Estimates, from a fitted model

For each compound: ML-estimated fundamental gap [eV]; ML-estimated atomic volume [Å^3]; ML-estimated total thermal conductivity [W/m·K]; ML-estimated Vickers hardness H_V [HV]
As3Cd2Cl = 1.5 24.5 1.30 220
K0.2Na0.8ScAs2O7 = 5.0 13.74 2.77 504
GaBiTe0.97Se0.03O6 = 3.5 12.73 4.21 800
AlTlBr4 = 4.5 34.6 0.411 51
KNdGa4S8 = 3.2 23.2 1.06 370
BaTbBrO2 = 4.9 21.1 2.03 330
ordered Mg0.25Cd0.75Te = 1.9 33.3 2.23 90
K2AsSO4F3 = 5.2 16.06 0.97 130
monoclinic Si4H4FeF2 (P21/c, monoclinic) = 2.5 13.23 4.11 410
NaErO0.2S1.8 = 3.8 21.4 2.55 260
Na2Tl2As2O7 = 3.8 16.08 1.27 170
Ag2SiHgSe4 = 1.5 25.1 0.328 140
Sr2NiO2Ba2Se2 = 1.7 24.4 1.37 330
KP0.08N0.92O3 = 4.2 15.51 1.22 47
InAl0.8Te3Ga0.2 = 1.3 33.6 0.79 210
Rb2Ru0.02PtBr5.98 = 1.8 31.6 0.65 90
Sc(NO3)3 = 4.7 13.97 2.36 150
ScCuSm0.0075Ga0.0025S2 = 1.9 18.34 2.28 340
CsTi2Ir2Se3S6 = 0.9 22.4 1.61 290
K2Zn2S3 = 3.7 24.1 1.76 140
ErNi0.96Sb0.85P0.15 = 0.19 20.0 2.94 583
K3Nd0.97Sm0.03I6 = 3.4 45.0 0.55 53
KLi2As0.9P0.1 = 1.5 22.4 2.31 210
BaCaPdO3 = 1.5 15.42 2.55 646
P0.99As0.01 = 0.40 19.79 20.8 380
Li0.05Na0.95DyS2 = 3.7 22.5 2.78 220
Li1.94EuTl0.06GeS4 = 2.5 20.9 1.81 240
La5Sb2S9Cl3 = 2.5 25.3 0.92 190
KHgFeS3 = 1.5 25.0 1.13 120
Cs2AgBi0.47Sb0.53Br6 = 2.1 36.0 0.333 76
Tl2Sn(SiS3)2 = 2.4 25.4 0.65 90
Mo0.08Zr0.92Br2.87 = 0.8 30.9 0.97 150